Neural-network predictions for materials that may not exist:

ML-DFT (r2SCAN) run on WCuGa6 in P4/mmm finished: plasma frequency = 3.8 eV
ML-DFT (r2SCAN) run on Bi2Eu3Hf5Mg28Sb4 in R-3, no. 148 finished: plasma frequency = 1.8 eV
ML-DFT (r2SCAN) run on Ga3Ni4SbZr4 in P-3m1, no. 164 finished: plasma frequency = 2.3 eV
ML-DFT (r2SCAN) run on MnSe4Te3Y8 in R-3m, no. 166 finished: plasma frequency = 2.1 eV
ML-r²SCAN, from the Fermi surface run on Ta2N (tantalum heminitride) in I4_1/amd, no. 141 finished: mean plasma frequency = 4.8 eV
ML-DFT (r2SCAN) run on CCaMo2PrSi2 in P4/mmm, no. 123 finished: plasma frequency = 3.2 eV
ML-DFT (r2SCAN) run on SrCa5Sn8Au5 in P4/mmm finished: plasma frequency = 4.2 eV
ML-DFT (r2SCAN) run on Au8MgMn2 in C2/m, no. 12 finished: plasma frequency = 4.9 eV
ML-DFT (r2SCAN) run on Au2Mn2Pt3Rh in I4/m, no. 87 finished: plasma frequency = 3.4 eV
ML-DFT (r2SCAN) run on Ge2Mn5V in P-4m2, no. 115 finished: plasma frequency = 3.2 eV
ML-DFT (r2SCAN) run on Ba2In9Pd3 in C2/c, no. 15 finished: plasma frequency = 3.0 eV
ML-DFT (r2SCAN) run on Ca4Au in Cm finished: plasma frequency = 2.8 eV
ML-DFT (r2SCAN) run on HfMn2Ti in Ama2, no. 40 finished: plasma frequency = 2.1 eV
ML-r²SCAN+rVV10 run on Bi5CaIn2 in I4/mmm, no. 139 finished: plasma frequency = 6.1 eV
ML-DFT (r2SCAN) run on Sr2ScPt3Ge4 in P-4m2 finished: plasma frequency = 4.0 eV
ML-DFT (r2SCAN) run on F6K2LiZn in Fm-3m, no. 225 finished: plasma frequency = 1.3 eV